A fitted model's guesses for materials that may not exist

- (V,Ti)O_x-inserted amorphous SiO₂/HfO₂ (inserted cations: 75% V, 25% Ti): ML-r²SCAN (remark: a learned potential made the glass; this method failed a lab check; the HfO2 is largely crystalline) threshold voltage shift -0.22 V
- amorphous SiO₂/HfO₂ gate stack with 10.9×10¹⁴ cations/cm² in its 50% C–50% Nb oxide dipole layer: ML-r²SCAN (remark: a learned potential made the glass; this method failed a lab check; the HfO2 is largely crystalline) threshold voltage shift -0.35 V
- amorphous SiO₂/HfO₂ gate stack with 10.9×10¹⁴ cations/cm² in its 50% Ag–50% Lu oxide dipole layer: ML-r²SCAN (remark: a learned potential made the glass; this method failed a lab check; the HfO2 is largely crystalline) threshold voltage shift -0.80 V
- amorphous SiO2/HfO2 with an oxide layer of 75% Rb and 25% Tb: ML-r²SCAN (remark: a learned potential made the glass; this method failed a lab check; the HfO2 is largely crystalline) threshold voltage shift -1.71 V